Properties predicted by machine learning for materials that may not exist (not simulated directly)

[ML-r²SCAN+U] Mg₃MnFe₈O₁₆ (P4̄m2): hole effective mass = 2.39 m_e